# Estimates from a network trained on simulations for materials that may not exist

compound, space group, case, functional, result
F12 Li7 Zn1, "R-3, no. 148", (0001) face, ML-r2SCAN meta-GGA, vacuum work function 7.1 eV
C7H6KF3N4O3S, P21, "(100) surface, from the bulk band edges", ML-r²SCAN+rVV10, ionization potential 5.9 eV